Ho5Ta24Nb7BiIr2 in P-4m2
functional: ML-DFT (r2SCAN)
Young modulus: 152 GPa

CaTiGeSi2O9 in Ama2
functional: ML-DFT (r2SCAN)
Young modulus: 158 GPa